Machine-learning estimates for materials that may not exist (not first-principles results).

Na₂Au₃Bi₅ (space group Cmc2₁); ML-r2SCAN+rVV10, quasi-harmonic to first order; r2SCAN-calculated average linear thermal expansivity at room temperature 20.2 ppm/K